Surrogate-model predictions

α-Al2O3 (R-3c), Ba on Al's site next to Ge on Al's site
functional: ML-estimated HSE06
binding energy with pair and constituents neutral: 5.22 eV

cubic InP (F-43m), substitutional Nb on the In site in the first coordination shell of a single P atom replacing In
functional: ML-predicted HSE06
neutral complex dissociation energy: 0.48 eV

bixbyite In2O3, Mg_In-Na_In complex
functional: ML-HSE06
binding energy (positive if they attract) (Mg_In(-1) + Na_In(0) → Mg_In–Na_In(-1)): 0.9 eV

Si2N2O (Cmc21), extra, interstitial nickel atom beside rhenium at a silicon site
functional: ML-HSE06
defect-pair binding energy for Re_Si(-1) + Ni_i(0) → Re_Si–Ni_i(-1): 1.15 eV